Machine-learning estimates, not calculations

estimated r2SCAN+rVV10 run on hexagonal titanium(10-10)/monoclinic niobium diarsenide (20-1) finished: work of separation per unit area = 3.75 J/m2
estimated r2SCAN+rVV10 run on orthorhombic Na3AgO2(001)/cubic sodium chloride (100) finished: work of separation per unit area = 0.46 J/m2
estimated r2SCAN+rVV10 run on P21/c MoO2(010) on P63/mmc Hf(0001) finished: work of separation per unit area = 4.26 J/m2
estimated r2SCAN+rVV10 run on ZrSi2-type hafnium digermanide (021)/hexagonal Nb3S4(10-10) finished: work of separation per unit area = 1.7 J/m2
estimated r2SCAN+rVV10 run on L12 ScRh3(100)/orthorhombic ZrPtGe(100) finished: work of separation per unit area = 5.03 J/m2
estimated r2SCAN+rVV10 run on trigonal Ag2BaS2(10-11)/rhombohedral potassium bromate (11-20) finished: work of separation per unit area = 0.45 J/m2
estimated r2SCAN+rVV10 run on rhombohedral sodium nitrate (0001)/trigonal tin diselenide (0001) finished: work of separation per unit area = 0.15 J/m2
estimated r2SCAN+rVV10 run on I4/mcm Mo2B(211) on I4/mcm Ta2B(211) finished: work of separation per unit area = 5.69 J/m2
estimated r2SCAN+rVV10 run on Fm-3m TiC(100) on Pa-3 ZnSe2(110) (remark: this method failed a lab check: work of separation) finished: work of separation per unit area = 0.9 J/m2
estimated r2SCAN+rVV10 run on I4/mmm TaNi2(110) on P6/mmm YGa2(10-11) finished: work of separation per unit area = 3.14 J/m2
estimated r2SCAN+rVV10 run on P6/mmm LaGa2(10-11) on Pbcn Rh2S3(100) (remark: this method failed a lab check: work of separation) finished: work of separation per unit area = 2.04 J/m2
estimated r2SCAN+rVV10 run on orthorhombic yttrium monosilicide (010)/orthorhombic dinickel germanide (100) finished: work of separation per unit area = 3.05 J/m2